{"compound": "GaAs0.875Sb0.125/Al0.75Ga0.25As0.8125P0.1875 heterostructure on a (001) GaAs substrate", "method": "ML-HSE06 + spin-orbit coupling", "remark": "this method failed a lab check", "valence band offset E_v(GaAs0.875Sb0.125) − E_v(Al0.75Ga0.25As0.8125P0.1875) [eV]": 0.73}
{"compound": "amorphous Pb45Hf37Sn18 oxide", "method": "ML-r²SCAN+rVV10", "remark": "a learned potential made the glass", "elastic modulus (E) [GPa]": 64}
{"compound": "Pt(110)/BiOI monolayer junction", "method": "ML-r²SCAN+rVV10", "unrelaxed separation energy per unit area [J/m2]": 0.95}
{"compound": "LuHfZnGa3Mg10", "space_group": "No. 200", "method": "ML-DFT-r2SCAN", "electrical resistivity at 300 K [uOhm cm]": 25.0}
{"compound": "W3Bi on amorphous HfSiO4", "method": "ML-DFT-r2SCAN", "remark": "a learned potential made the glass; this method failed a lab check", "effective workfunction Φ_eff [eV]": 4.37}
{"compound": "KCo3O6", "space_group": "No. 12", "method": "ML-r²SCAN+U", "hole effective mass m_h* [m_e]": 3.5}
{"compound": "Ba8Be2Sn7Ge2O28", "space_group": "No. 14", "method": "ML-DFT-r2SCAN", "ΔH_f [eV per atom]": -2.42}
{"compound": "amorphous silicon aluminum calcium oxide (Al/(Si+Al+Ca) = 0.23, Ca/(Si+Al+Ca) = 0.18)", "method": "ML-r²SCAN with HSE06's shift", "remark": "a learned potential made the glass; this method failed a lab check", "estimated optical band gap E_g from the Tauc plot [eV]": 6.71}
{"compound": "Al0.9375Ga0.0625As/In0.375Al0.625P heterostructure on a (001) GaAs substrate", "method": "ML-HSE06 + spin-orbit coupling", "remark": "this method failed a lab check", "valence band offset E_v(Al0.9375Ga0.0625As) − E_v(In0.375Al0.625P) [eV]": 0.29}
{"compound": "Ba2PuScTe5", "space_group": "Cmc21", "method": "ML-DFT-HSE06", "estimated VBM–CBM gap [eV]": 1.19}
{"compound": "Zr6Nb3In4Ga2B12", "space_group": "No. 99", "method": "ML-DFT-r2SCAN", "ΔH_f [eV per atom]": -0.75}
{"compound": "Mg-doped Ta at 500 K", "method": "ML-DFT-r2SCAN", "free energy of grain boundary segregation [eV]": -0.65}
{"compound": "Sm2Rh3Zn", "space_group": "R-3m", "method": "ML-DFT-r2SCAN", "ΔH_f [eV per atom]": -0.76}
{"compound": "Nb5As7O30", "space_group": "Pm", "method": "ML-DFT-r2SCAN", "electronic contribution to the dielectric constant from r2SCAN": 3.51}
{"compound": "Y-doped Rh at 500 K", "method": "ML-DFT-r2SCAN", "free energy of grain boundary segregation [eV]": -1.22}
{"compound": "ZrS2(0001) grown on V2MoO8(100)", "method": "ML-r²SCAN+rVV10", "remark": "this method failed a lab check", "ideal work of separation (W_sep) [J/m2]": 0.32}
{"compound": "HfTa2Au2CuInAs2", "space_group": "Amm2", "method": "ML-DFT-r2SCAN", "ΔH_f [eV per atom]": -0.35}
{"compound": "Sr2NiNb2O8", "space_group": "No. 15", "method": "ML-r²SCAN+U", "estimated VBM–CBM gap [eV]": 3.61}
{"compound": "CrNiC", "space_group": "No. 12", "method": "ML-DFT-r2SCAN", "ΔH_f [eV per atom]": 0.09}
{"compound": "a-Ge0.7Ti0.3O2/WS2 monolayer interface", "method": "ML-r²SCAN with hybrid band edges", "remark": "a learned potential made the glass; this method failed a lab check", "conduction band offset E_c(Ge0.7Ti0.3O2) − E_c(WS2) [eV]": 0.67}
{"compound": "Cs3KLa4Nb8O28", "space_group": "No. 140", "method": "ML-DFT-HSE06", "estimated VBM–CBM gap [eV]": 3.61}
{"compound": "amorphous SiTiON (23.7 at.% Si, 12.8 at.% Ti, 44.4 at.% O and 19 at.% N)", "method": "ML-DFT-r2SCAN", "remark": "a learned potential made the glass", "estimated band gap (tail states included) [eV]": 2.00}
{"compound": "Y3CoNi8", "space_group": "No. 166", "method": "ML-DFT-r2SCAN", "free-carrier plasma frequency [eV]": 2.63}
{"compound": "amorphous Sn-Zn-In-O (cation ratio Sn:Zn:In = 45:32:23)", "method": "ML-DFT-r2SCAN", "remark": "a learned potential made the glass", "static relative permittivity ε_r": 15.1}